Machine-learning estimates, not calculations

ML-r2SCAN+rVV10 run on Mo3Te4(10-11) covered by tetragonal MoO2(001) finished: work of separation W_sep = 1.21 J m-2
ML-r2SCAN+rVV10 run on Cs2ZrCl6(100) covered by TbZn(100) (remark: this method failed a lab check: work of separation) finished: work of separation W_sep = 0.69 J m-2
ML-r2SCAN+rVV10 run on Pb(001) bonded to ZrSiO4(100) (zircon type) (remark: this method failed a lab check: a work of adhesion's change between two substrates) finished: work of separation W_sep = 0.45 J m-2
ML-r2SCAN+rVV10 run on Rh(100) covered by bcc W(111) finished: work of separation W_sep = 5.47 J m-2
ML-r2SCAN+rVV10 run on rhombohedral InSe(0001) covered by Cu2ZnSiTe4(110) finished: work of separation W_sep = 0.25 J m-2
ML-r2SCAN+rVV10 run on Mg(0001) bonded to V2C(110) (ζ-Fe2N type) (remark: this method has passed no lab check, and failed one on pairs that react) finished: work of separation W_sep = 2.41 J m-2
ML-r2SCAN+rVV10 run on HoHg(110) covered by HfW2(100) finished: work of separation W_sep = 3.44 J m-2
ML-r2SCAN+rVV10 run on CuGaO2(01-12) covered by TiH2(112) (remark: this method failed a lab check: work of separation) finished: work of separation W_sep = 1.68 J m-2
ML-r2SCAN+rVV10 run on GaSb(111)A covered by ZnTe(111)B finished: work of separation W_sep = 1.22 J m-2
ML-r2SCAN+rVV10 run on SiO2(001) [I-42d] covered by PdGa(100) (remark: this method failed a lab check: work of separation) finished: work of separation W_sep = 1.76 J m-2
ML-r2SCAN+rVV10 run on Os(0001) bonded to YTaO4(−111) (M′-fergusonite type) (remark: this method failed a lab check: a work of adhesion's change between two substrates) finished: work of separation W_sep = 1.4 J m-2
ML-r2SCAN+rVV10 run on LaYO3(100) covered by Sr2NBr(10-14) finished: work of separation W_sep = 0.82 J m-2
ML-r2SCAN+rVV10 run on Ce(001) bonded to LiAlO2(100) (γ-LiAlO2 type) (remark: this method failed a lab check: a work of adhesion's change between two substrates) finished: work of separation W_sep = 0.66 J m-2
ML-r2SCAN+rVV10 run on InF3(0001) covered by Hf3AlN(010) (remark: this method failed a lab check: work of separation) finished: work of separation W_sep = 3.27 J m-2
ML-r2SCAN+rVV10 run on Sc2O2S(0001) covered by CaSO4(100) finished: work of separation W_sep = 0.7 J m-2
ML-r2SCAN+rVV10 run on ScTe(10-11) covered by Al(100) finished: work of separation W_sep = 1.76 J m-2
ML-r2SCAN+rVV10 run on C2/m In2Ge2O7(010) on R-3c Ga2O3(0001) finished: work of separation W_sep = 2.03 J m-2
ML-r2SCAN+rVV10 run on I4/mmm MoSi2(110) on Pm-3m MgAu(111) finished: work of separation W_sep = 2.53 J m-2
ML-r2SCAN+rVV10 run on SrY2O4(100) covered by LaPb3(111) (remark: this method failed a lab check: work of separation) finished: work of separation W_sep = 0.76 J m-2
ML-r2SCAN+rVV10 run on Sr2B2O5(001) covered by HoMg(110) (remark: this method failed a lab check: work of separation) finished: work of separation W_sep = 1.36 J m-2
ML-r2SCAN+rVV10 run on AcH2(110) covered by ZrSiS(001) finished: work of separation W_sep = 1.29 J m-2
ML-r2SCAN+rVV10 run on I-43d Y2C3(110) on Fm-3m Co2MnSn(110) finished: work of separation W_sep = 2.54 J m-2
ML-r2SCAN+rVV10 run on Fm-3m PbTe(100) on I-42m NiSi3P4(100) finished: work of separation W_sep = 0.46 J m-2
ML-r2SCAN+rVV10 run on Mo5Si3(100) covered by Nb2C(100) finished: work of separation W_sep = 4.28 J m-2
ML-r2SCAN+rVV10 run on Bi2MgO6(100) covered by AgTaF6(001) finished: work of separation W_sep = 0.8 J m-2
ML-r2SCAN+rVV10 run on V6Si5(010) covered by LiPb(10-11) finished: work of separation W_sep = 1.72 J m-2
ML-r2SCAN+rVV10 run on Sm2O2Te(103) covered by Cu(100) (remark: this method failed a lab check: work of separation) finished: work of separation W_sep = 1.26 J m-2
ML-r2SCAN+rVV10 run on TiN(100) covered by YPt2(100) finished: work of separation W_sep = 1.89 J m-2
ML-r2SCAN+rVV10 run on SmRh(111) covered by ScSb(100) finished: work of separation W_sep = 2.09 J m-2
ML-r2SCAN+rVV10 run on LiRhO2(10-14) covered by LaBi(100) (remark: this method failed a lab check: work of separation) finished: work of separation W_sep = 1.74 J m-2
ML-r2SCAN+rVV10 run on LaOBr(001) covered by Ni(100) (remark: this method failed a lab check: work of separation) finished: work of separation W_sep = 0.69 J m-2
ML-r2SCAN+rVV10 run on InAs(110) covered by BaHCl(001) finished: work of separation W_sep = 0.25 J m-2